A fitted model's guesses for materials that may not exist (not simulated directly).

With an ML model of a dielectric-dependent hybrid+SOC, we obtain for β-ScGaO3/β-Al0.75Ga1.25O3 on β-Al0.25Ga1.75O3(−201) (remark: this method failed a lab check) a conduction-band edge of the second layer above that of the first layer of -0.38 eV.

Calculations on Ba0.5Pb0.5SnO3/SrTiO3 on YInO3(001) with an ML model of a dielectric-dependent hybrid+SOC (remark: this method failed a lab check) yield a conduction-band edge of the second layer above that of the first layer of 0.40 eV.

Calculations on β-Al0.75Ga1.25O3/β-In0.25Ga1.75O3 on β-AlGaO3(001) with an ML model of a dielectric-dependent hybrid+SOC (remark: this method failed a lab check) yield a conduction-band edge of the second layer above that of the first layer of -0.93 eV.

With an ML model of a dielectric-dependent hybrid+SOC, we obtain for the β-Al₀.₇₅Ga₁.₂₅O₃/β-Al₀.₇₅In₀.₅Ga₀.₇₅O₃ interface on a (010) β-Al₁.₅Ga₀.₅O₃ substrate (remark: this method failed a lab check) a conduction-band edge of the second layer above that of the first layer of -1.01 eV.

Calculations on the NaTa₀.₂₅Sb₀.₇₅O₃/NaSbO₃ interface on a (001) SrZr₀.₇₅Sn₀.₂₅O₃ substrate with an ML model of a dielectric-dependent hybrid+SOC (remark: this method failed a lab check) yield a conduction-band edge of the second layer above that of the first layer of -0.90 eV.

With an ML model of a dielectric-dependent hybrid+SOC, we obtain for β-Al1.5In0.5O3/β-Al0.75In0.25GaO3 on β-In0.5Ga1.5O3(001) (remark: this method failed a lab check) a conduction-band edge of the second layer above that of the first layer of -0.41 eV.

With an ML model of a dielectric-dependent hybrid+SOC, we obtain for the La₀.₅Bi₀.₅LuO₃/SrTi₀.₅Hf₀.₅O₃ interface on a (001) La₀.₅Bi₀.₅LuO₃ substrate (remark: this method failed a lab check) a conduction-band edge of the second layer above that of the first layer of -0.33 eV.

With an ML model of a dielectric-dependent hybrid+SOC, we obtain for the SrSnO₃/K₀.₅Ag₀.₅TaO₃ interface on a (001) SrTiO₃ substrate (remark: this method failed a lab check) a conduction-band edge of the second layer above that of the first layer of -0.34 eV.

Calculations on the LaScO₃/KTaO₃ interface on a (001) PbHfO₃ substrate with an ML model of a dielectric-dependent hybrid+SOC (remark: this method failed a lab check) yield a conduction-band edge of the second layer above that of the first layer of -2.42 eV.

Calculations on the LaScO₃/PbZr₀.₂₅Ti₀.₇₅O₃ interface on a (001) GdScO₃ substrate with an ML model of a dielectric-dependent hybrid+SOC (remark: this method failed a lab check) yield a conduction-band edge of the second layer above that of the first layer of -2.82 eV.

With an ML model of a dielectric-dependent hybrid+SOC, we obtain for the β-Ga₂O₃/β-Al₁.₅Ga₀.₅O₃ interface on a (010) β-Al₀.₇₅Ga₁.₂₅O₃ substrate (remark: this method failed a lab check) a conduction-band edge of the second layer above that of the first layer of 1.55 eV.

Calculations on the β-Al₀.₂₅Ga₁.₇₅O₃/β-Al₁.₂₅In₀.₂₅Ga₀.₅O₃ interface on a (−201) β-Al₀.₅Ga₁.₅O₃ substrate with an ML model of a dielectric-dependent hybrid+SOC (remark: this method failed a lab check) yield a conduction-band edge of the second layer above that of the first layer of 0.58 eV.

Calculations on the β-In₀.₂₅Ga₁.₇₅O₃/β-Al₁.₂₅Ga₀.₇₅O₃ interface on a (001) β-Al₀.₅In₀.₂₅Ga₁.₂₅O₃ substrate with an ML model of a dielectric-dependent hybrid+SOC (remark: this method failed a lab check) yield a conduction-band edge of the second layer above that of the first layer of 1.21 eV.

With an ML model of a dielectric-dependent hybrid+SOC, we obtain for the β-Al₁.₅In₀.₅O₃/β-In₀.₅Ga₁.₅O₃ interface on a (010) β-Al₁.₅In₀.₂₅Ga₀.₂₅O₃ substrate (remark: this method failed a lab check) a conduction-band edge of the second layer above that of the first layer of -1.34 eV.

Calculations on NaSbO3/BaTiO3 on SrTiO3(001) with an ML model of a dielectric-dependent hybrid+SOC (remark: this method failed a lab check) yield a conduction-band edge of the second layer above that of the first layer of 1.04 eV.

Calculations on the β-AlGaO₃/β-Al₁.₅Ga₀.₅O₃ interface on a (010) β-Al₀.₅Ga₁.₅O₃ substrate with an ML model of a dielectric-dependent hybrid+SOC (remark: this method failed a lab check) yield a conduction-band edge of the second layer above that of the first layer of 0.39 eV.

Calculations on the YInO₃/PbHfO₃ interface on a (001) SrHf₀.₂₅Ti₀.₇₅O₃ substrate with an ML model of a dielectric-dependent hybrid+SOC (remark: this method failed a lab check) yield a conduction-band edge of the second layer above that of the first layer of -1.10 eV.

With an ML model of a dielectric-dependent hybrid+SOC, we obtain for the Sr₀.₅Pb₀.₅HfO₃/LaScO₃ interface on a (001) LaYO₃ substrate (remark: this method failed a lab check) a conduction-band edge of the second layer above that of the first layer of 1.08 eV.

With an ML model of a dielectric-dependent hybrid+SOC, we obtain for the YScO₃/CaSnO₃ interface on a (001) PbZr₀.₂₅Hf₀.₇₅O₃ substrate (remark: this method failed a lab check) a conduction-band edge of the second layer above that of the first layer of -2.69 eV.

Calculations on the PbZr₀.₂₅Ge₀.₇₅O₃/SrZr₀.₂₅Ti₀.₇₅O₃ interface on a (001) SrSnO₃ substrate with an ML model of a dielectric-dependent hybrid+SOC (remark: this method failed a lab check) yield a conduction-band edge of the second layer above that of the first layer of -0.11 eV.

With an ML model of a dielectric-dependent hybrid+SOC, we obtain for the K₀.₅Ag₀.₅NbO₃/KTa₀.₅Nb₀.₅O₃ interface on a (001) PrScO₃ substrate (remark: this method failed a lab check) a conduction-band edge of the second layer above that of the first layer of 0.21 eV.

Calculations on the SrSnO₃/NaTaO₃ interface on a (001) SrTiO₃ substrate with an ML model of a dielectric-dependent hybrid+SOC (remark: this method failed a lab check) yield a conduction-band edge of the second layer above that of the first layer of 0.01 eV.

With an ML model of a dielectric-dependent hybrid+SOC, we obtain for the KTaO₃/LaAl₀.₅Lu₀.₅O₃ interface on a (001) Ba₀.₅Pb₀.₅ZrO₃ substrate (remark: this method failed a lab check) a conduction-band edge of the second layer above that of the first layer of 2.82 eV.

With an ML model of a dielectric-dependent hybrid+SOC, we obtain for Sr0.5Pb0.5Hf0.5Sn0.5O3/SrHf0.5Ti0.5O3 on SrTiO3(001) (remark: this method failed a lab check) a conduction-band edge of the second layer above that of the first layer of -0.30 eV.

With an ML model of a dielectric-dependent hybrid+SOC, we obtain for the CaHfO₃/Ba₀.₅Sr₀.₅Zr₀.₅Ge₀.₅O₃ interface on a (001) GdScO₃ substrate (remark: this method failed a lab check) a conduction-band edge of the second layer above that of the first layer of -0.28 eV.

With an ML model of a dielectric-dependent hybrid+SOC, we obtain for Ba0.5Ca0.5TiO3/SrZr0.5Sn0.5O3 on Ca0.5Pb0.5SnO3(001) (remark: this method failed a lab check) a conduction-band edge of the second layer above that of the first layer of 2.61 eV.

Calculations on the β-Al₀.₇₅Ga₁.₂₅O₃/β-Al₀.₅In₀.₅GaO₃ interface on a (010) β-Al₀.₇₅In₀.₅Ga₀.₇₅O₃ substrate with an ML model of a dielectric-dependent hybrid+SOC (remark: this method failed a lab check) yield a conduction-band edge of the second layer above that of the first layer of -0.75 eV.

With an ML model of a dielectric-dependent hybrid+SOC, we obtain for Sr0.5Pb0.5Ti0.75Ge0.25O3/KNbO3 on KTaO3(001) (remark: this method failed a lab check) a conduction-band edge of the second layer above that of the first layer of -0.66 eV.

With an ML model of a dielectric-dependent hybrid+SOC, we obtain for the β-Al₀.₅Ga₁.₅O₃/β-Al₁.₂₅In₀.₅Ga₀.₂₅O₃ interface on a (010) β-Al₀.₇₅In₀.₂₅GaO₃ substrate (remark: this method failed a lab check) a conduction-band edge of the second layer above that of the first layer of -0.09 eV.

With an ML model of a dielectric-dependent hybrid+SOC, we obtain for BiScO3/CaZr0.5Ti0.5O3 on SrTiO3(001) (remark: this method failed a lab check) a conduction-band edge of the second layer above that of the first layer of 0.10 eV.

With an ML model of a dielectric-dependent hybrid+SOC, we obtain for the β-AlGaO₃/β-Al₁.₅Ga₀.₅O₃ interface on a (−201) β-Ga₂O₃ substrate (remark: this method failed a lab check) a conduction-band edge of the second layer above that of the first layer of 0.38 eV.

Calculations on LaGa0.75Sc0.25O3/LaScO3 on SrTiO3(001) with an ML model of a dielectric-dependent hybrid+SOC (remark: this method failed a lab check) yield a conduction-band edge of the second layer above that of the first layer of -0.21 eV.